Machine-learning estimates, not calculations

Ce(001) on WSi-ended W5Si3(110) (W5Si3 structure) by ML-r2SCAN+rVV10 (remark: this method has passed no lab check, and failed one on pairs that react) -> work of separation 3.36 J/m^2
orthorhombic Ru5Si3 (110)/cubic Rb2O (110) interface by ML-r2SCAN+rVV10 (remark: this method failed a lab check: work of separation) -> work of separation 1.55 J/m^2
cubic TiC (100)/cubic MgTe2 (100) interface by ML-r2SCAN+rVV10 (remark: this method failed a lab check: work of separation) -> work of separation 0.86 J/m^2
C15 MgCu2 (100)/bcc W (110) interface by ML-r2SCAN+rVV10 -> work of separation 3.61 J/m^2
InSe (0001) [P-6m2]/β-YSF (0001) interface by ML-r2SCAN+rVV10 -> work of separation 0.3 J/m^2
bcc W (100)/orthorhombic Pd3S (111) interface by ML-r2SCAN+rVV10 -> work of separation 5.05 J/m^2
fcc Ac (111)/cubic MgPd (111) interface by ML-r2SCAN+rVV10 -> work of separation 2.69 J/m^2
α-MoB (001)/tetragonal MgF2 (100) interface by ML-r2SCAN+rVV10 (remark: this method failed a lab check: work of separation) -> work of separation 0.81 J/m^2
orthorhombic BaPbO3 (121)/cubic Ca3SnO (110) interface by ML-r2SCAN+rVV10 -> work of separation 2.47 J/m^2
orthorhombic W2C (010)/orthorhombic YSi (111) interface by ML-r2SCAN+rVV10 -> work of separation 3.52 J/m^2
hexagonal MoC (10-10)/cubic HoTe (100) interface by ML-r2SCAN+rVV10 -> work of separation 2.09 J/m^2
tetragonal TaO2 (100)/cubic YZn (100) interface by ML-r2SCAN+rVV10 -> work of separation 2.03 J/m^2
sodalite-type Ca4Al6O13 (100)/tetragonal CdZnTe2 (001) [zincblende (100)] interface by ML-r2SCAN+rVV10 -> work of separation 0.71 J/m^2
tetragonal MnIr (101)/cubic TiIr3 (111) interface by ML-r2SCAN+rVV10 -> work of separation 5.49 J/m^2
tetragonal Y2BiO2 (103)/bcc Mo (110) interface by ML-r2SCAN+rVV10 -> work of separation 2.28 J/m^2
Fm-3m Yb(100) on R-3 SbI3(10-11) by ML-r2SCAN+rVV10 (remark: this method failed a lab check: work of separation) -> work of separation 1.75 J/m^2
Pnnm PtO2(010) on Pnma YScO3(100) by ML-r2SCAN+rVV10 -> work of separation 2.01 J/m^2
orthorhombic BaPd (010)/hexagonal TaB2 (10-11) interface by ML-r2SCAN+rVV10 -> work of separation 1.37 J/m^2
413 MAX phase AlTi4N3 (0001)/rhombohedral Ni3C (01-12) interface by ML-r2SCAN+rVV10 -> work of separation 5.22 J/m^2
rhombohedral Ni3C (01-12)/cubic YZn (111) interface by ML-r2SCAN+rVV10 -> work of separation 4.19 J/m^2
tetragonal Hf3Si2 (100)/tetragonal MnF2 (100) interface by ML-r2SCAN+rVV10 (remark: this method failed a lab check: work of separation) -> work of separation 2.18 J/m^2
hexagonal Re (10-10)/fcc Cu (110) interface by ML-r2SCAN+rVV10 -> work of separation 3.74 J/m^2
cubic DyH2 (111)/L12 VIr3 (111) interface by ML-r2SCAN+rVV10 -> work of separation 3.16 J/m^2
Pnma CaZrO3(001) on P4/nmm BiOI(001) by ML-r2SCAN+rVV10 -> work of separation 0.37 J/m^2